These calculated values have been blurred a little, so none is exact

Task: estimate the approximate HSE06 result for a complex of a N dopant on an O site and F in an interstitial position in m-hafnia (remark: N_O–F_i(0) can rearrange into a lower defect; N_O–F_i can rearrange into a lower defect; F_i can rearrange into a lower defect).
Answer: binding energy (positive if they attract) (N_O(+1) + F_i(-1) → N_O–F_i(0)) 1.52 eV